Machine-learning estimates, not calculations

{"compound": "hexagonal Cd(10-11) on top of hexagonal Pd2Si(10-10)", "method": "ML-r2SCAN+rVV10", "work of separation [J/m²]": 2.36}
{"compound": "anti-ThCr2Si2-type Gd2BiO2(101) on top of fcc Ag(100)", "method": "ML-r2SCAN+rVV10", "work of separation [J/m²]": 1.12}
{"compound": "cubic BaNbO3(100) on top of cubic GaAs(110)", "method": "ML-r2SCAN+rVV10", "remark": "this method failed a lab check: work of separation", "work of separation [J/m²]": 0.88}
{"compound": "bcc Mo(110) on top of monoclinic TaON(100)", "method": "ML-r2SCAN+rVV10", "remark": "this method failed a lab check: work of separation", "work of separation [J/m²]": 2.51}
{"compound": "trigonal V6C5(0001) on top of fcc Pt(100)", "method": "ML-r2SCAN+rVV10", "work of separation [J/m²]": 5.13}
{"compound": "perovskite CaSnO3(001) on top of rhombohedral NaYS2(10-14)", "method": "ML-r2SCAN+rVV10", "work of separation [J/m²]": 0.95}
{"compound": "orthorhombic Zn2SnO4(001) [spinel (100)] on top of cubic CsF(100)", "method": "ML-r2SCAN+rVV10", "work of separation [J/m²]": 0.94}
{"compound": "orthorhombic CaNb2O4(100) on top of cubic TlBr(110)", "method": "ML-r2SCAN+rVV10", "work of separation [J/m²]": 0.76}
{"compound": "cubic FeNi3(111) on top of hexagonal Ta4AlC3(0001)", "method": "ML-r2SCAN+rVV10", "work of separation [J/m²]": 5.1}
{"compound": "cubic DyH2(111) on top of tetragonal CuGaS2(101)", "method": "ML-r2SCAN+rVV10", "remark": "this method failed a lab check: work of separation", "work of separation [J/m²]": 1.52}
{"compound": "R-3c LaCuO3(01-12) on P-43m Cu3NbSe4(100)", "method": "ML-r2SCAN+rVV10", "remark": "this method failed a lab check: work of separation", "work of separation [J/m²]": 1.09}
{"compound": "tetragonal Fe2B(001) on top of orthorhombic Ca2Sn(001)", "method": "ML-r2SCAN+rVV10", "remark": "this method failed a lab check: work of separation", "work of separation [J/m²]": 1.96}
{"compound": "Pm-3m ZrIr3(100) on Fm-3m ScSe(100)", "method": "ML-r2SCAN+rVV10", "work of separation [J/m²]": 3.25}
{"compound": "hexagonal Ti(0001) on top of orthorhombic Pd7Se4(100)", "method": "ML-r2SCAN+rVV10", "work of separation [J/m²]": 4.12}
{"compound": "orthorhombic BaCeO3(010) on top of defect chalcopyrite ZnAl2Te4(100)", "method": "ML-r2SCAN+rVV10", "work of separation [J/m²]": 0.47}
{"compound": "hexagonal Ru(0001) on top of bcc Na(100)", "method": "ML-r2SCAN+rVV10", "work of separation [J/m²]": 1.51}
{"compound": "R-3m BaTiF6(10-10) on Immm LiC(011)", "method": "ML-r2SCAN+rVV10", "work of separation [J/m²]": 0.34}
{"compound": "tetragonal WSi2(001) on top of tetragonal Rb2HgO2(001)", "method": "ML-r2SCAN+rVV10", "remark": "this method failed a lab check: work of separation", "work of separation [J/m²]": 0.36}
{"compound": "AlB2-type ThNi2(0001) on top of trigonal SrMg2Sb2(0001)", "method": "ML-r2SCAN+rVV10", "remark": "this method failed a lab check: work of separation", "work of separation [J/m²]": 2.08}
{"compound": "cubic Ir(100) on top of tetragonal TaO2(100)", "method": "ML-r2SCAN+rVV10", "work of separation [J/m²]": 2.74}
{"compound": "monoclinic Hf2Te(001) on top of cubic SrTiO3(110)", "method": "ML-r2SCAN+rVV10", "remark": "this method failed a lab check: work of separation", "work of separation [J/m²]": 1.04}
{"compound": "hexagonal Tm(0001) on top of cubic Ni3Ge(111)", "method": "ML-r2SCAN+rVV10", "work of separation [J/m²]": 3.76}
{"compound": "α-MoB(001) on top of zinc-blende ZnTe(110)", "method": "ML-r2SCAN+rVV10", "remark": "this method failed a lab check: work of separation", "work of separation [J/m²]": 1.08}
{"compound": "Fm-3m NiSi2(110) on Cmcm La3TaO7(001)", "method": "ML-r2SCAN+rVV10", "remark": "this method failed a lab check: work of separation", "work of separation [J/m²]": 1.27}